amorphous 83TiO<sub>2</sub>-17ZnO (mol%) by ML-r2SCAN meta-GGA (remark: a learned potential made the glass) → total dielectric constant (electronic + ionic) 29.7
amorphous In50Ga29Sn21 oxide by ML-r2SCAN meta-GGA (remark: a learned potential made the glass) → total dielectric constant (electronic + ionic) 14.7
amorphous 83.5Ta<sub>2</sub>O<sub>5</sub>-16.5SrO (mol%) by ML-r2SCAN meta-GGA (remark: a learned potential made the glass) → total dielectric constant (electronic + ionic) 18.7
amorphous Si44Zr43La13 oxide by ML-r2SCAN meta-GGA (remark: a learned potential made the glass) → total dielectric constant (electronic + ionic) 13.0
a-Co<sub>38</sub>Ge<sub>17</sub>Se<sub>45</sub> by ML-r2SCAN meta-GGA (remark: a learned potential made the glass) → total dielectric constant (electronic + ionic) 14.7
amorphous 83TiO<sub>2</sub>-17La<sub>2</sub>O<sub>3</sub> (mol%) by ML-r2SCAN meta-GGA (remark: a learned potential made the glass) → total dielectric constant (electronic + ionic) 28.2
a-Al<sub>0.58</sub>Hf<sub>0.42</sub>O<sub>0.684</sub>N<sub>0.684</sub> by ML-r2SCAN meta-GGA (remark: a learned potential made the glass) → total dielectric constant (electronic + ionic) 15.7
a-Ge<sub>25</sub>Nb<sub>49</sub>Se<sub>26</sub> by ML-r2SCAN meta-GGA (remark: a learned potential made the glass) → total dielectric constant (electronic + ionic) 18.2
amorphous Zn48In29Ga19Zr4 oxide by ML-r2SCAN meta-GGA (remark: a learned potential made the glass) → total dielectric constant (electronic + ionic) 14.3
amorphous Hf71Al29 oxynitride with 17% N by ML-r2SCAN meta-GGA (remark: a learned potential made the glass) → total dielectric constant (electronic + ionic) 18.0
amorphous 79.5SiO<sub>2</sub>-12Al<sub>2</sub>O<sub>3</sub>-4.8La<sub>2</sub>O<sub>3</sub>-3.6B<sub>2</sub>O<sub>3</sub> (mol%) by ML-r2SCAN meta-GGA (remark: a learned potential made the glass) → total dielectric constant (electronic + ionic) 5.69
amorphous Ba59As36Lu5 oxide by ML-r2SCAN meta-GGA (remark: a learned potential made the glass) → total dielectric constant (electronic + ionic) 12.6
a-Ta<sub>0.7</sub>La<sub>0.3</sub>O<sub>1.389</sub>N<sub>0.54</sub> by ML-r2SCAN meta-GGA (remark: a learned potential made the glass) → total dielectric constant (electronic + ionic) 23.4
a-Si<sub>38</sub>C<sub>14</sub>N<sub>5</sub>H<sub>43</sub> (density 2.214 g/cm³) by ML-r2SCAN meta-GGA (remark: a learned potential made the glass) → total dielectric constant (electronic + ionic) 9.0
amorphous 63.6Al<sub>2</sub>O<sub>3</sub>-18.2B<sub>2</sub>O<sub>3</sub>-18.2BaO (mol%) by ML-r2SCAN meta-GGA (remark: a learned potential made the glass) → total dielectric constant (electronic + ionic) 8.0
a-Ge<sub>19</sub>Sb<sub>8</sub>Se<sub>62</sub>Te<sub>11</sub> by ML-r2SCAN meta-GGA (remark: a learned potential made the glass) → total dielectric constant (electronic + ionic) 11.9
amorphous 76TeO<sub>2</sub>·21TiO<sub>2</sub>·3SiO<sub>2</sub> by ML-r2SCAN meta-GGA (remark: a learned potential made the glass) → total dielectric constant (electronic + ionic) 23.0
amorphous 44.9B<sub>2</sub>O<sub>3</sub>-55.1CaO (mol%) by ML-r2SCAN meta-GGA (remark: a learned potential made the glass) → total dielectric constant (electronic + ionic) 7.9
amorphous Ge41S25Te34 by ML-r2SCAN meta-GGA (remark: a learned potential made the glass) → total dielectric constant (electronic + ionic) 19.3
amorphous C43Zn37H20 at 2.109 g/cm³ by ML-r2SCAN meta-GGA (remark: a learned potential made the glass) → total dielectric constant (electronic + ionic) 11.8
amorphous Hf47Al39Ti14 oxide by ML-r2SCAN meta-GGA (remark: a learned potential made the glass) → total dielectric constant (electronic + ionic) 16.1
amorphous In50W22Sn18Ga10 oxide by ML-r2SCAN meta-GGA (remark: a learned potential made the glass) → total dielectric constant (electronic + ionic) 15.1
a-YO<sub>1.036</sub>N<sub>0.309</sub> by ML-r2SCAN meta-GGA (remark: a learned potential made the glass) → total dielectric constant (electronic + ionic) 19.8
a-Zr<sub>20</sub>Ta<sub>13</sub>Sb<sub>11</sub>Te<sub>56</sub> by ML-r2SCAN meta-GGA (remark: a learned potential made the glass) → total dielectric constant (electronic + ionic) 22.8
amorphous Ge26As29Sb20Se25 by ML-r2SCAN meta-GGA (remark: a learned potential made the glass) → total dielectric constant (electronic + ionic) 22.5
a-B<sub>0.49</sub>Si<sub>0.39</sub>Al<sub>0.12</sub>O<sub>0.678</sub>N<sub>0.678</sub> by ML-r2SCAN meta-GGA (remark: a learned potential made the glass) → total dielectric constant (electronic + ionic) 5.50
a-Mg<sub>0.54</sub>Ba<sub>0.46</sub>O<sub>0.871</sub>N<sub>0.086</sub> by ML-r2SCAN meta-GGA (remark: a learned potential made the glass) → total dielectric constant (electronic + ionic) 15.4
amorphous Te79Al21 oxide by ML-r2SCAN meta-GGA (remark: a learned potential made the glass) → total dielectric constant (electronic + ionic) 17.1
amorphous 78La<sub>2</sub>O<sub>3</sub>-18B<sub>2</sub>O<sub>3</sub>-4P<sub>2</sub>O<sub>5</sub> (mol%) by ML-r2SCAN meta-GGA (remark: a learned potential made the glass) → total dielectric constant (electronic + ionic) 22.4
amorphous 58.7Al<sub>2</sub>O<sub>3</sub>-41.3SnO<sub>2</sub> (mol%) by ML-r2SCAN meta-GGA (remark: a learned potential made the glass) → total dielectric constant (electronic + ionic) 10.5
amorphous Se63Hf22Zn15 oxide by ML-r2SCAN meta-GGA (remark: a learned potential made the glass) → total dielectric constant (electronic + ionic) 10.2
amorphous 56.8TiO<sub>2</sub>-29.5GeO<sub>2</sub>-13.6Nb<sub>2</sub>O<sub>5</sub> (mol%) by ML-r2SCAN meta-GGA (remark: a learned potential made the glass) → total dielectric constant (electronic + ionic) 18.7